Estimated by a model fitted to DFT

Q: What does surrogate r2SCAN+rVV10 give for a film of ScGe(001) on PrN(100) (remark: this method failed a lab check: work of separation)?
A: The work of separation is 1.21 J/m².